Ti2BiTe2 (P63/mmc) / ML-r2SCAN / shear modulus of elasticity 17.1 GPa
orthorhombic Tb3Ga5 (Pnma) / ML-r2SCAN / shear modulus of elasticity 45.7 GPa
tetragonal La2CoMg3Si4 (P-4m2) / ML-r2SCAN / shear modulus of elasticity 48.0 GPa
tetragonal Y2ScIn2Ge2Pt8 (P4/m) / ML-r2SCAN / shear modulus of elasticity 47.7 GPa
LiSrLaP2 (P42/mcm) / ML-r2SCAN+rVV10 / shear modulus of elasticity 37.9 GPa
orthorhombic BaYCo2 (Amm2) / ML-r2SCAN / shear modulus of elasticity 16.2 GPa
tetragonal Y3NiAg2In3 (I4mm) / ML-r2SCAN / shear modulus of elasticity 35.4 GPa
LiHgAsO4 (Pnma) / ML-r2SCAN / shear modulus of elasticity 26.0 GPa